crystal & functional & remark & mass density [g cm⁻³] \\
\hline
Hf-La-Si-O glass (cation ratio Hf:La:Si = 64:20:16) & ML-r2SCAN+rVV10 & a learned potential made the glass & 7.66 \\
non-crystalline copper-tungsten (63 at.% Cu and 37 at.% W) & ML-r2SCAN meta-GGA & a learned potential made the glass & 13.38 \\
P-doped B₂O₃ glass (18 cation % P) & ML-r2SCAN+rVV10 & a learned potential made the glass & 2.10 \\
La-Hf-Sc-O glass (cation ratio La:Hf:Sc = 40:33:27) & ML-r2SCAN+rVV10 & a learned potential made the glass & 6.76 \\
amorphous Cr62Y31La7 oxide & ML-r2SCAN+rVV10 & a learned potential made the glass & 4.80 \\
non-crystalline zirconium-copper-iron (71 at.% Zr, 23 at.% Cu and 6 at.% Fe) & ML-r2SCAN meta-GGA & a learned potential made the glass & 6.96 \\
titanium-silicon-selenium glass (4 at.% Ti, 42 at.% Si and 54 at.% Se) & ML-r2SCAN+rVV10 & a learned potential made the glass & 3.28 \\
silicon-sulfur glass (41 at.% Si and 59 at.% S) & ML-r2SCAN+rVV10 & a learned potential made the glass & 2.05 \\
Hf₃₀.₇La₅.₅Si₃.₁O₃₀.₃N₃₀.₃ glass & ML-r2SCAN+rVV10 & a learned potential made the glass & 8.96 \\
amorphous In54Zn20Ga18Si8 oxide & ML-r2SCAN+rVV10 & a learned potential made the glass & 6.03 \\
Ge₆PTe₃ glass & ML-r2SCAN+rVV10 & a learned potential made the glass & 5.24 \\
Si₂₈.₄Bi₇.₁Y₁.₉O₄₇.₆N₁₅ glass & ML-r2SCAN+rVV10 & a learned potential made the glass & 3.88 \\
non-crystalline cobalt-boron-phosphorus (75 at.% Co, 15 at.% B and 10 at.% P) & ML-r2SCAN meta-GGA & a learned potential made the glass & 8.09 \\
Zr-Hf-Nb-O glass (cation ratio Zr:Hf:Nb = 45:32:23) & ML-r2SCAN+rVV10 & a learned potential made the glass & 6.52 \\
tin-tellurium-sulfur glass (15 at.% Sn, 62 at.% Te and 23 at.% S) & ML-r2SCAN+rVV10 & a learned potential made the glass & 5.27 \\
Hf-doped WO₃ glass (23 cation % Hf) & ML-r2SCAN+rVV10 & a learned potential made the glass & 5.88 \\
amorphous Nb75Si25 oxide & ML-r2SCAN+rVV10 & a learned potential made the glass & 3.65 \\
non-crystalline molybdenum-calcium-silicon (61 at.% Mo, 24 at.% Ca and 15 at.% Si) & ML-r2SCAN meta-GGA & a learned potential made the glass & 5.94 \\
Nb/Ti-doped HfO₂ glass (11 cation % Nb and 10 cation % Ti) & ML-r2SCAN+rVV10 & a learned potential made the glass & 8.41 \\
non-crystalline Bi₇Sb₃ & ML-r2SCAN+rVV10 & a learned potential made the glass & 7.41 \\
Si-Zn-Ge-O glass (cation ratio Si:Zn:Ge = 41:40:19) & ML-r2SCAN+rVV10 & a learned potential made the glass & 3.68 \\
zirconium-boron glass (11 at.% Zr and 89 at.% B) & ML-r2SCAN meta-GGA & a learned potential made the glass & 5.10 \\
Zr-Na-Sn-O glass (cation ratio Zr:Na:Sn = 66:23:11) & ML-r2SCAN+rVV10 & a learned potential made the glass & 5.09 \\
amorphous Sb26Ag60Te14 & ML-r2SCAN+rVV10 & a learned potential made the glass & 8.15 \\